compound & space group & method & predicted bandgap [eV] \\
\hline
orthorhombic BaCa₂Te₃ & Cmcm, No. 63 & ML-r2SCAN & 1.67 \\